Surrogate-model predictions

| crystal | space group | case | method | remark | result |
|---|---|---|---|---|---|
| cubic Y2O3 | Ia-3 | Li on Y's site next to a vacancy of O | surrogate DFT-HSE06 | - | pair binding energy (energy released on pairing) for Li(Y)× + V(O)•• → (Li(Y)-V(O))•• 1.37 eV |
| Si2N2O | Cmc21 | N on Si's site next to a vacancy of N | ML-estimated DFT-HSE06 | - | pair binding energy (energy released on pairing) for N(Si)• + V(N)• → (N(Si)-V(N))•• 1.55 eV |
| indium phosphide (InP) | - | Sb substituting for In paired with a P-on-In antisite defect | estimated DFT-HSE06 | - | pair binding energy (energy released on pairing) for P(In)•• + Sb(In)•• → (P(In)-Sb(In))•••• -1.11 eV |
| bixbyite indium(III) oxide | No. 206 | O vacancy paired with Mo substituting for In | estimated DFT-HSE06 | shallow levels aren't counted | (+2/+1) double donor level below the conduction band 0.44 eV |
| silicon (Si) | - | Cr hopping between interstitial positions, doubly positive | estimated DFT-r2SCAN | - | migration barrier 0.9 eV |
| hafnium silicate (HfSiO₄) | No. 141 | Ge substituting for Si paired with Ga substituting for Hf | ML-DFT-HSE06 | shallow levels aren't counted | (−3/−5) transition level below the conduction band 0.02 eV |
| α-tin monoxide | - | interstitial vanadium atom paired with Ti substituting for Sn | ML-estimated DFT-HSE06 | - | pair binding energy (energy released on pairing) for Ti(Sn)× + vanadiumᵢ•• → (Ti(Sn)-vanadiumᵢ)•• 0.22 eV |
| m-hafnia | - | La substituting for Hf paired with Cd substituting for Hf | ML-DFT-HSE06 | - | pair binding energy (energy released on pairing) for Cd(Hf)• + La(Hf)× → (Cd(Hf)-La(Hf))• 0.96 eV |
| zinc-blende ZnS | - | interstitial N atom paired with Ag substituting for Zn | estimated DFT-HSE06 | shallow levels aren't counted | (+1/0) donor level above the valence band 0.6 eV |
| 2H-tungsten disulfide | No. 194 | Sc substituting for W paired with Mn substituting for W | estimated DFT-HSE06 | - | pair binding energy (energy released on pairing) for Mn(W)× + Sc(W)′ → (Mn(W)-Sc(W))′ 0.69 eV |
| 2H-molybdenum disulphide | - | Re substituting for Mo paired with Li substituting for Mo | ML-estimated DFT-HSE06 | shallow levels aren't counted | (0/−1) acceptor level above the valence band 0.26 eV |
| magnesium oxide (MgO) | - | vacancy-assisted diffusion of substitutional Y on Mg sites, singly negative | ML-DFT-r2SCAN | - | migration barrier 2.93 eV |
| corundum aluminum oxide | - | vacancy-assisted diffusion of substitutional Se on O sites, doubly positive | ML-DFT-HSE06 | - | migration barrier 2.66 eV |
| zinc-blende SiGe | F-43m | As on Ge's site next to P on Ge's site, an ordered alloy | surrogate DFT-HSE06 | shallow levels aren't counted | (+1/0) donor level above the valence band 0.98 eV |
| rutile titanium dioxide | No. 136 | P substituting for O paired with Ca substituting for Ti | estimated DFT-HSE06 | - | pair binding energy (energy released on pairing) for Ca(Ti)′′ + P(O)••••• → (Ca(Ti)-P(O))••• 0.89 eV |
| aluminum nitride (AlN) | - | Ta substituting for Al paired with O substituting for N | ML-DFT-HSE06 | shallow levels aren't counted | (+1/0) donor level above the valence band 4.38 eV |
| alpha-quartz silica | No. 154 | Ga substituting for Si paired with Be substituting for Si | estimated DFT-HSE06 | - | pair binding energy (energy released on pairing) for neutral defects 1.52 eV |
| α-quartz GeO2 | P3121 | interstitial H next to interstitial N | surrogate DFT-HSE06 | shallow levels aren't counted | (+2/+1) double donor level above the valence band 1.44 eV |
| tetragonal zirconium dioxide | - | vacancy-assisted diffusion of substitutional Ga on O sites, singly negative | surrogate DFT-r2SCAN | - | migration barrier 3.27 eV |
| IGZO (InGaZnO₄) | No. 10 | interstitial Na atom paired with Zr substituting for In, an ordered alloy | ML-estimated DFT-HSE06 | - | pair binding energy (energy released on pairing) for Fermi energy at the conduction band edge -0.24 eV |
| zinc oxide (ZnO) | - | Pt hopping between interstitial positions, doubly positive | ML-estimated DFT-r2SCAN | - | migration barrier 1.23 eV |
| ordered Hf₀.₅Zr₀.₅O₂ | No. 7 | Sc substituting for Zr paired with Al substituting for Zr, an ordered alloy | ML-DFT-HSE06 | shallow levels aren't counted | (+1/0) donor level above the valence band 0.55 eV |
| 3C-silicon carbide | - | Sc substituting for C paired with Al substituting for Si | surrogate DFT-HSE06 | - | pair binding energy (energy released on pairing) for Al(Si)′ + Sc(C)× → (Al(Si)-Sc(C))′ 0.39 eV |
| tetragonal STO | No. 140 | interstitial N atom paired with Li substituting for Sr | estimated DFT-HSE06 | - | pair binding energy (energy released on pairing) for neutral defects 2.23 eV |